Machine-learning estimates, not calculations

Crystal, Space group, System, Theory, Result
quartz (SiO2), P3221, Na atom occupying a Si site next to a Cu atom at an interstitial site, surrogate HSE06, "energy lowering upon pairing, Na_Si(-2) + Cu_i(+1) → Na_Si–Cu_i(-1) 3.64 eV"
wurtzite AlN, P63mc, one Na atom in place of a host Al atom with O substituting for N as its nearest neighbour, estimated HSE06, charge-neutral pair binding energy 5.87 eV
monoclinic HfO2, -, complex of As replacing a Hf atom and Re replacing a Hf atom, surrogate HSE06, energy gain upon As_Hf(-1) + Re_Hf(0) → As_Hf–Re_Hf(-1) 0.16 eV
α-Al2O3, -, complex of substitutional Ca on the Al sublattice and substitutional Se on the O sublattice, estimated HSE06, binding energy for all-neutral constituents 1.9 eV
cubic BN, -, complex of a Be atom at an interstitial site and a F_i interstitial, estimated HSE06, binding energy for Be_i(+2) + F_i(-1) → Be_i–F_i(+1) 2.87 eV
4H-SiC, -, Bi on Si's site next to P on Si's site, estimated HSE06, energy released by the reaction Bi_Si(+1) + P_Si(+1) → Bi_Si–P_Si(+2) -0.39 eV
β-silicon nitride, -, N-site O paired with vanadium in an interstitial position, ML-HSE06, "E_bind ((O(N)–vanadiumᵢ) (q = +3) from O(N) (q = +1) + vanadiumᵢ (q = +2), energy released on pairing) -1.59 eV"
alpha-Ge, -, first-neighbour pair formed by interstitial O and one Zn atom in place of a host Ge atom, surrogate HSE06, binding energy (positive if they attract) (Zn_Ge(-2) + O_i(0) + 2 h⁺ → Zn_Ge–O_i(0)) 0.21 eV
zinc-blende InP, -, C_P-Ti_In complex, ML-estimated HSE06, charge-neutral pair binding energy 1.44 eV
baddeleyite (ZrO2), -, P on O's site next to interstitial O, estimated HSE06, fixed-charge binding energy for P_O(+3) + O_i(0) → P_O–O_i(+3) 4.75 eV
zinc-blende GaAs, F-43m, Al on Ga's site next to interstitial C, estimated HSE06, "complex binding energy, Al_Ga(0) + C_i(-1) → Al_Ga–C_i(-1) 0.3 eV"
wurtzite ZnO, -, As atom occupying an O site next to a Cu_i interstitial, ML-HSE06, binding energy of the pair in charge state +3 -0.19 eV
anatase TiO2, -, first-neighbour pair formed by Be occupying one Ti site and one Ni atom in an interstitial position, surrogate HSE06, association energy for Be_Ti(0) + Ni_i(+2) → Be_Ti–Ni_i(+2) 0.99 eV
zinc-blende GaP, -, C_P substitutional defect and a single Sn atom replacing Ga side by side, estimated HSE06, charge-neutral pair binding energy 2.83 eV
MgO, Fm-3m, Al occupying one Mg site paired with Y occupying one Mg site at nearest-neighbour distance, ML-HSE06, binding energy (positive if they attract) (Al_Mg(+1) + Y_Mg(0) + e⁻ → Al_Mg–Y_Mg(0)) 0.46 eV
ZrSiO4, I41/amd, interstitial Cr as a nearest neighbour of an interstitial Mn atom, ML-predicted HSE06, binding energy (positive if they attract) (Fermi level at the valence band's top) -2.48 eV
wurtzite GaN, P63mc, nearest-neighbour configuration of substitutional Ag on the Ga site and Ga at a site normally held by N, estimated HSE06, binding energy in the neutral charge state 4.15 eV
Si-I, -, first-neighbour pair formed by the Mn interstitial and S occupying one Si site, estimated HSE06, equilibrium binding energy at the valence band's top -0.17 eV
rhombohedral LaAlO3, R-3c, one In atom in place of a host La atom immediately neighbouring substitutional Y on the Al site, ML-estimated HSE06, binding energy (positive if they attract) (In_La(+1) + Y_Al(+1) → In_La–Y_Al(+2)) 0.51 eV
"hafnon, HfSiO4", -, one H atom in an interstitial position as a nearest neighbour of Se on the O sublattice, estimated HSE06, charge-conserving binding energy for Se_O(+1) + H_i(+1) → Se_O–H_i(+2) -0.07 eV
2H-WS2, -, Zn on W's site next to interstitial K, ML-estimated HSE06, binding energy (positive if they attract) (Zn_W(-2) + K_i(+1) → Zn_W–K_i(-1)) 1.17 eV
β-Ga2O3, -, interstitial K atom and Be at a site normally held by Ga side by side, estimated HSE06, pair binding energy for a Fermi level at the conduction band's bottom 1.05 eV
N₂OSi₂, No. 36, complex of a substitutional cadmium impurity at the silicon site and vanadium at an interstitial site, ML-predicted hybrid DFT (HSE06), binding energy of the complex for (Cd_{Si}-vanadiumᵢ)′′ formed from Cd_{Si}′′ + vanadiumᵢ× (isolated defects minus complex) 0.65 eV
cubic Sc2O3, -, nearest-neighbour configuration of Fe at a site normally held by Sc and Ga substituting for Sc, ML-estimated HSE06, binding energy associated with Fe_Sc(+2) + Ga_Sc(0) → Fe_Sc–Ga_Sc(+2) 0.21 eV